compound & symmetry & method & volume-normalised absorption cross-section of a small spherical particle in water over 400–700 nm [μm²/μm³] \\
\hline
La$_7$YZr$_{16}$Cu$_{48}$ & P6/mmm & ML-r²SCAN & 19.0 \\
Ca$_6$CrInBiSb$_2$ & C2 & ML-r²SCAN & 12.4 \\
As$_3$Se$_4$ & R$\bar{3}$m & ML-r2SCAN+rVV10 & 6.69 \\
ZrSi$_2$Ag$_6$SO$_9$ & P$\bar{6}$m2 & ML-r²SCAN & 7.74 \\